Estimates for ideal, clean interfaces

With ML-r2SCAN+rVV10, we obtain for P-62m TaN(10-10) on P-6m2 NbN(10-10) a work of separation W_sep of 3.68 J/m2.
With ML-r2SCAN+rVV10, we obtain for P213 RuSi(100) on P42/mnm MgSb2O6(100) a work of separation W_sep of 2.23 J/m2.
With ML-r2SCAN+rVV10, we obtain for a P-3m1 Sb2Te(0001)/I4/mmm Hf3Te2(001) junction a work of separation W_sep of 0.32 J/m2.
Calculations on Fm-3m Au(100) on P63mc MoN(10-11) with ML-r2SCAN+rVV10 yield a work of separation W_sep of 2.5 J/m2.
Calculations on a Pm-3n Nb3Sn(110)/I-42m V3S(110) junction with ML-r2SCAN+rVV10 yield a work of separation W_sep of 4.12 J/m2.
With ML-r2SCAN+rVV10, we obtain for Fm-3m CsF(100) on Fm-3m KBr(100) a work of separation W_sep of 0.2 J/m2.
Calculations on La(111)/Mo-terminated cubic perovskite-structured SrMoO3(001) with ML-r2SCAN+rVV10 (remark: this method has passed no lab check, and failed one on pairs that react) yield a work of separation W_sep of 2.63 J/m2.
With ML-r2SCAN+rVV10, we obtain for an I4/mcm Mo2B(001)/P6/mmm NbAu2(10-10) junction a work of separation W_sep of 4.75 J/m2.
Calculations on Ru(0001)/B-type pentoxide-structured Ta2O5(110) with ML-r2SCAN+rVV10 (remark: this method failed a lab check: a work of adhesion's change between two substrates) yield a work of separation W_sep of 1.48 J/m2.
With ML-r2SCAN+rVV10, we obtain for an I4/mmm TiGa3(112)/P-421c Pd4Se(001) junction a work of separation W_sep of 3.78 J/m2.
Calculations on a Pm-3m HoMg(110)/Fm-3m Au(111) junction with ML-r2SCAN+rVV10 yield a work of separation W_sep of 3.06 J/m2.
Calculations on a P63/mmc MoTe2(0001)/Pm-3m RbCaF3(100) junction with ML-r2SCAN+rVV10 yield a work of separation W_sep of 0.24 J/m2.
Calculations on a R-3c Ga2O3(01-12)/Pnma Sr2Si(001) junction with ML-r2SCAN+rVV10 yield a work of separation W_sep of 1.8 J/m2.
Calculations on a Pm-3m CuAu3(110)/Fm-3m NiSi2(110) junction with ML-r2SCAN+rVV10 yield a work of separation W_sep of 2.66 J/m2.
Calculations on Ca(001) on Ti2N(101) (anti-rutile structure) with ML-r2SCAN+rVV10 (remark: this method has passed no lab check, and failed one on pairs that react) yield a work of separation W_sep of 1.8 J/m2.
With ML-r2SCAN+rVV10, we obtain for a P42/mnm IrO2(100)/Fm-3m K2O(111) junction (remark: this method failed a lab check: work of separation) a work of separation W_sep of 1.08 J/m2.
With ML-r2SCAN+rVV10, we obtain for a P-3m1 Ag2F(10-10)/I-42d CuGaTe2(110) junction (remark: this method failed a lab check: work of separation) a work of separation W_sep of 1.09 J/m2.
Calculations on C2/m NbSb2(001) on Cmcm CaAg(111) with ML-r2SCAN+rVV10 yield a work of separation W_sep of 1.92 J/m2.
Calculations on a F-43m ZnTe(110)/Fm-3m LiF(100) junction with ML-r2SCAN+rVV10 yield a work of separation W_sep of 0.17 J/m2.
With ML-r2SCAN+rVV10, we obtain for a R-3m MgAl2Se4(0001)/Fm-3m Rb2PtCl6(111) junction a work of separation W_sep of 0.23 J/m2.
Calculations on a Fd-3m Pd13Te3(111)/P63/mmc TaS2(0001) junction with ML-r2SCAN+rVV10 yield a work of separation W_sep of 1.48 J/m2.
With ML-r2SCAN+rVV10, we obtain for a Fm-3m Rh(100)/I4/mmm Pt2Si(112) junction a work of separation W_sep of 4.1 J/m2.
With ML-r2SCAN+rVV10, we obtain for a Pm-3m YPt3(100)/P42/mnm TaO2(100) junction a work of separation W_sep of 2.02 J/m2.
Calculations on Hf(0001)/YB-terminated aluminium diboride-structured YB2(11−21) with ML-r2SCAN+rVV10 (remark: this method has passed no lab check, and failed one on pairs that react) yield a work of separation W_sep of 3.67 J/m2.